Neural-network predictions for real and hypothetical materials (not calculations).

Calculations on YBPd [Imma] with ML-r²SCAN yield an elastic constant (C13) of 102 GPa.